Machine-learning estimates (not simulated directly)

Calculations on glassy Te-Se-Ge-In (32 at.% Se, 9 at.% Ge and 4 at.% In, balance Te) with ML-r2SCAN+rVV10 (remark: a learned potential made the glass) yield an average CN of 2.4.
With ML-r²SCAN, we obtain for melt-quenched amorphous Co-B-Mo (27 at.% B and 15 at.% Mo, balance Co) (remark: a learned potential made the glass) an average CN of 12.0.
Calculations on melt-quenched amorphous W-B-Ti (37 at.% B and 10 at.% Ti, balance W) with ML-r²SCAN (remark: a learned potential made the glass) yield an average CN of 11.5.
Calculations on amorphous B76Fe11P9Ni4 with ML-r²SCAN (remark: a learned potential made the glass) yield an average CN of 8.6.